Neural-network predictions for known or invented materials

ML-HSE06 predicts that Sc vacancy in ScAl3N4 (Cm) (remark: further charges may be stable) has a transition level above valence band (0/-1) of 2.21 eV.

ML-r2SCAN with HSE06 band edges gives Ga_S in ScGa3S6 (#144) (remark: further charges may be stable) a transition level above valence band (0/-1) of 2.06 eV.

ML-r2SCAN with HSE06 band edges predicts that Si on Sb's site in Zr2Pt2GaSb (I-42d) (remark: further charges may be stable) has a transition level above valence band (0/-1) of 0.03 eV.

ML-HSE06 predicts that Rb_O in Ba3Nb2O2(PO4)4 (#2) (remark: further charges may be stable) has a transition level above valence band (0/-1) of 4.37 eV.

ML-DD-RSH-CAM predicts that Cl_O in AgCd2AlO4 (#121) (remark: further charges may be stable) has a transition level above valence band (0/-1) of 2.78 eV.

ML-r2SCAN+rVV10 with HSE06 band edges predicts that Ga_Sm in CsSmGeSe4 (#19) (remark: further charges may be stable; 4f levels left out) has a transition level above valence band (0/-1) of 1.89 eV.

ML-DD-RSH-CAM gives N on Se's site in SiSe2 (P21/c) (remark: further charges may be stable) a transition level above valence band (0/-1) of 1.17 eV.

ML-HSE06 gives B_Al in In24Al7BiP32 (#215) (remark: further charges may be stable) a transition level above valence band (0/-1) of 1.50 eV.